At the ML-r²SCAN level, tetragonal Al$_3$Mn$_2$ (P4/mmm) shows a bare plasma frequency ω$_{pl}$ of 3.73 eV.